Machine-learning estimates, not calculations

{"formula": "Cmcm Sr2Ta2O7(010) on Fm-3m CaF2(110)", "xc": "ML-r²SCAN+rVV10", "work of separation [J/m²]": 1.55}
{"formula": "P-3m1 Ge2As2Te5(0001) on P42/ncm AuBr(001)", "xc": "ML-r²SCAN+rVV10", "work of separation [J/m²]": 0.22}
{"formula": "Sr(0001) on a MgPd(111) substrate", "xc": "ML-r²SCAN+rVV10", "work of separation [J/m²]": 2.4}
{"formula": "Cmcm DyCl3(010) on Fm-3m K2Te(110)", "xc": "ML-r²SCAN+rVV10", "work of separation [J/m²]": 0.32}
{"formula": "YB4(100) on a BaH2(001) substrate", "xc": "ML-r²SCAN+rVV10", "remark": "this method failed a lab check: work of separation", "work of separation [J/m²]": 2.5}
{"formula": "Si-terminated Mo3Si(110)/Pt3Sn(111) interface", "xc": "ML-r²SCAN+rVV10", "remark": "this method has passed no lab check, and failed one on pairs that react", "work of separation [J/m²]": 3.34}
{"formula": "TiSi(210) on a ZnO2H2(001) substrate", "xc": "ML-r²SCAN+rVV10", "remark": "this method failed a lab check: work of separation", "work of separation [J/m²]": 1.53}
{"formula": "Ta3AlC2(0001) on a MgF2(101) substrate", "xc": "ML-r²SCAN+rVV10", "remark": "this method failed a lab check: work of separation", "work of separation [J/m²]": 1.11}
{"formula": "ZrN(100) on an Y2C3(100) substrate", "xc": "ML-r²SCAN+rVV10", "work of separation [J/m²]": 1.65}
{"formula": "CuPN2(110) on a RbLaO2(0001) substrate", "xc": "ML-r²SCAN+rVV10", "work of separation [J/m²]": 0.51}
{"formula": "baddeleyite-structured HfO2(111)/Sn(100) interface", "xc": "ML-r²SCAN+rVV10", "remark": "this method failed a lab check: a work of adhesion's change between two substrates", "work of separation [J/m²]": 0.48}
{"formula": "Zr5Ge3(10-10) on a Bi2SiO5(100) substrate", "xc": "ML-r²SCAN+rVV10", "remark": "this method failed a lab check: work of separation", "work of separation [J/m²]": 4.16}
{"formula": "PrHg(100) on a Ca2AsI(10-11) substrate", "xc": "ML-r²SCAN+rVV10", "remark": "this method failed a lab check: work of separation", "work of separation [J/m²]": 1.13}
{"formula": "Rh2P(100) on a Pd4Se(100) substrate", "xc": "ML-r²SCAN+rVV10", "work of separation [J/m²]": 3.58}
{"formula": "Pd2B(101) on a Ta3N5(001) substrate", "xc": "ML-r²SCAN+rVV10", "remark": "this method failed a lab check: work of separation", "work of separation [J/m²]": 2.05}
{"formula": "V(110) on Sn-ended CaSnO3(010) (orthorhombic perovskite structure)", "xc": "ML-r²SCAN+rVV10", "remark": "this method failed a lab check: a work of adhesion's change between two substrates", "work of separation [J/m²]": 4.72}